Cd<sub>4</sub>Sc<sub>2</sub>Se<sub>8</sub>Zn (Cmce) by ML-r2SCAN meta-GGA -> electronic polarisability 60.2 Å³ per formula unit
Pd6In5Ga (Cmmm) by ML-r2SCAN meta-GGA -> interband ε2 (0.5 eV) 34.4
TiO2-terminated BaTiO<sub>3</sub>(001)–Na(110) interface by ML-r2SCAN+rVV10 -> spacing 1.71 Å
Ag<sub>3</sub>Na<sub>2</sub>O<sub>10</sub>Tm<sub>5</sub> (Pm) by ML-r2SCAN meta-GGA -> refractive index 2.06
NaO<sub>2</sub>Tm (I4<sub>1</sub>md) by ML-r2SCAN shifted to the HSE06 gap -> refractive index at 589 nm 1.82
Zr3Ir7C4 (C2/m) by ML-r2SCAN meta-GGA -> interband ε2 (1 eV) 31.4
Si<sub>23</sub>Zn (Pm-3n) by ML-r2SCAN meta-GGA -> bulk over shear modulus 1.60
Be<sub>3</sub>Nb<sub>3</sub>Ni<sub>14</sub>Ru<sub>4</sub> (P4/mmm) by ML-r2SCAN meta-GGA -> highest plasma frequency 2.97 eV